Estimated by a model fitted to DFT

With ML-predicted r2SCAN+rVV10, we obtain for P63/mmc Nb2GaC(0001) on R-3m LiPb(11-20) a work of separation W_sep of 2.42 J/m².